Learned estimates of DFT results for materials that may not exist.

crystal & space group & functional & remark & result \\
\hline
Y$_{3}$Pd$_{2}$Sn$_{3}$ & No. 63 & ML-r2SCAN & - & wavelength (dip in reflectance) 486 nm \\
SrCaCu4 & Imm2 & ML-r2SCAN & probably metallic, and in good metals electrons carry most of the heat & minimum lattice thermal conductivity 0.644 W/(m K) \\